formula	functional	interface energy [J/m²]
AlGaAs$_{2}$(110)–Yb$_{3}$Ge$_{5}$ interface	ML-r2SCAN	0.09